Surrogate-model predictions

Compound & Theory & Remark & Work of separation [J/m²] \\
\hline
α2-Ti3Al (0001)/tetragonal LaOF (100) junction & ML-estimated r2SCAN+rVV10 & this method failed a lab check: work of separation & 1.38 \\
Na(110) on MgWO4(010) (wolframite structure) & ML-estimated r2SCAN+rVV10 & this method failed a lab check: a work of adhesion's change between two substrates & 0.56 \\
fcc Al (110)/hexagonal YB2 (11-20) junction & ML-estimated r2SCAN+rVV10 & - & 2.97 \\
Pm-3m TiRu(110) on Im-3m W(100) & ML-estimated r2SCAN+rVV10 & - & 5.24 \\
I4/mmm Pt2Si(101) on R3m InSe(0001) & ML-estimated r2SCAN+rVV10 & this method failed a lab check: work of separation & 0.97 \\
trigonal NiTe2 (0001)/rutile RuO2 (100) junction & ML-estimated r2SCAN+rVV10 & - & 0.59 \\
MoSi2 (101)–Co (0001) interface & ML-estimated r2SCAN+rVV10 & this method has passed no lab check, and failed one on pairs that react & 4.17 \\
bcc Mo (110)/monoclinic LuNbO4 (110) junction & ML-estimated r2SCAN+rVV10 & this method failed a lab check: work of separation & 1.37 \\
cubic PdCu3 (100)/cubic SrO (100) junction & ML-estimated r2SCAN+rVV10 & this method failed a lab check: work of separation & 1.1 \\
cubic VN (100)/orthorhombic ThSe2 (101) junction & ML-estimated r2SCAN+rVV10 & this method failed a lab check: work of separation & 0.51 \\
cubic Si (110)/orthorhombic InGaN2 (100) [wurtzite (11-20)] junction & ML-estimated r2SCAN+rVV10 & - & 2.46 \\
Pm-3m TiTc(100) on P21 HfZrO4(001) [ferroelectric hafnia (100)] & ML-estimated r2SCAN+rVV10 & this method failed a lab check: work of separation & 2.08 \\
MoC (10−11)–Ca (001) interface & ML-estimated r2SCAN+rVV10 & this method has passed no lab check, and failed one on pairs that react & 2.4 \\
WC-type MoP (0001)/cubic RbCl (100) junction & ML-estimated r2SCAN+rVV10 & this method failed a lab check: work of separation & 0.51 \\
tetragonal CoPt (100)/hexagonal NbAu2 (11-20) junction & ML-estimated r2SCAN+rVV10 & - & 4.29 \\
β-Ta2N (0001)/trigonal IrGe4 (0001) junction & ML-estimated r2SCAN+rVV10 & - & 4.33 \\
Cu3Au(111) on PdCoO2(01−11) (delafossite structure) & ML-estimated r2SCAN+rVV10 & this method has passed no lab check, and failed one on pairs that react & 2.03 \\
cubic MgPd (111)/cubic FeNi3 (111) junction & ML-estimated r2SCAN+rVV10 & - & 3.2 \\
Fm-3m CoSi2(111) on Fm-3m Rb2Se(111) & ML-estimated r2SCAN+rVV10 & this method failed a lab check: work of separation & 0.51 \\
c-BN (100)/cubic CaS (100) junction & ML-estimated r2SCAN+rVV10 & - & 0.81 \\
Im-3m Fe(110) on Pn-3m Ag2O(110) & ML-estimated r2SCAN+rVV10 & this method failed a lab check: work of separation & 3.11 \\
V2C (110)–Fe (110) interface & ML-estimated r2SCAN+rVV10 & this method has passed no lab check, and failed one on pairs that react & 4.71 \\
cubic BeS (111)B/rhombohedral RbYS2 (0001) junction & ML-estimated r2SCAN+rVV10 & - & 0.28 \\
hexagonal Ho (0001)/rhombohedral Ti8C5 (0001) junction & ML-estimated r2SCAN+rVV10 & - & 3.59 \\
orthorhombic CrB (111)/α-GaGeTe (0001) junction & ML-estimated r2SCAN+rVV10 & this method failed a lab check: work of separation & 0.56 \\
Pm-3m AuZn(100) on Amm2 BaTiO3(100) & ML-estimated r2SCAN+rVV10 & this method failed a lab check: work of separation & 1.33 \\
Re-terminated ReB2 (0001)–TiN (001) interface & ML-estimated r2SCAN+rVV10 & this method has passed no lab check, and failed one on pairs that react & 2.96 \\
cubic LaMg (110)/cubic Y2Ti2O7 (110) junction & ML-estimated r2SCAN+rVV10 & this method failed a lab check: work of separation & 1.48 \\
L21 Co2FeAl (110)/cubic MgAl2O4 (100) junction & ML-estimated r2SCAN+rVV10 & this method failed a lab check: work of separation & 1.51 \\
Im-3m Li(100) on I4/mmm NbPd3(001) & ML-estimated r2SCAN+rVV10 & - & 2.45 \\
Pm-3m TiIr3(110) on I-42m Zr3GeO8(001) & ML-estimated r2SCAN+rVV10 & this method failed a lab check: work of separation & 2.22 \\
tetragonal HfH2 (101)/hexagonal Hf (10-11) junction & ML-estimated r2SCAN+rVV10 & - & 3.12 \\